{"formula": "barium germanide (BaGe)", "sg": "Cmcm, #63", "xc": "ML-r2SCAN meta-GGA", "lowest plasmon energy [eV]": 10.2}